Rough figures, taken from calculations and perturbed at random.

The short answer is that the approximate r2SCAN (Ansatz, unrelaxed, k points: 4) ΔE_seg (bulk reference) for the Ga-for-Ge substitution on the amorphous side of the Ti0.33(Si,Ge)0.67/Si0.5Ge0.5 junction (sample 3, site 6, local environment: 3 Ti, 1 Ge, 2 Si) is -0.60 eV.
In approximate DFT-r2SCAN, the E_m (3D, upper bound) associated with migration of the S_O–V_O pair in gallium sesquioxide (C2/m, monoclinic, β-phase, +2 charge state) is about 3.04 eV.
As for S on N's site next to Ti on Al's site in wurtzite AlN (P63mc), the transition level ε(2+/+) measured down from the CBM with approximate DFT-HSE06 comes out at 2.64 eV.
In the case of a complex of an O-site vacancy and an O-site vacancy (VO–VO) in θ-aluminum(III) oxide (C2/m, monoclinic) (remark: v_O–v_O(+4) has rearranged away from the named sites; v_O–v_O(+4) may not be converged), the transition level ε(4+/2+) measured from the VBM from approximate DFT-HSE06 is about 2.9 eV.
Approximate DFT-r2SCAN predicts the pair binding energy for (Te_As–V_Al)^{+} from Te_As^{+} + V_Al^{0} (isolated defects minus complex) for a complex of an Al-site vacancy and Te replacing As (VAl–TeAs) in aluminium arsenide (remark: v_Al can rearrange into a lower defect) to be 0.77 eV.
Approximate r2SCAN+rVV10 with HSE06 band edges predicts the n-SBH for P-62m TaN(11-20) on Fm-3m SnTe(100) (remark: this method failed a lab check: a barrier's change between two metals on one substrate) to be about 0.76 eV.
